Machine-learning estimates, not calculations

compound; theory; remark; work of separation [J/m²]
Ge(111) covered by Gd2BiO2(101); estimated r2SCAN+rVV10; this method failed a lab check: work of separation; 1.3
Fm-3m ScN(100) on P41212 SiO2(100); estimated r2SCAN+rVV10; -; 2.2
P63/mcm Hf5Ge3(10-10) on Pnma GeSe(001); estimated r2SCAN+rVV10; this method failed a lab check: work of separation; 2.4
NaInS2(10-14) covered by Ta2Se(001); estimated r2SCAN+rVV10; this method failed a lab check: work of separation; 0.4
YNi2(111) covered by Zr3Al3C5(0001); estimated r2SCAN+rVV10; -; 2.6
As2Te3(001) covered by HfSe3(101); estimated r2SCAN+rVV10; -; 0.3
PdGe(011) covered by PtGe(001); estimated r2SCAN+rVV10; -; 2.5
Sr3GaN3(0001) covered by Cu(111); estimated r2SCAN+rVV10; this method failed a lab check: work of separation; 1.5
Ni3Si(111) covered by PtCoO2(0001); estimated r2SCAN+rVV10; -; 5.4
ScNbO4(010) covered by TaB(010); estimated r2SCAN+rVV10; this method failed a lab check: work of separation; 2.6
InAs(111)A covered by CaAgAs(10-10); estimated r2SCAN+rVV10; -; 1.2
Immm Ti3B4(001) on Pnma Sr2Si(100); estimated r2SCAN+rVV10; this method failed a lab check: work of separation; 1.6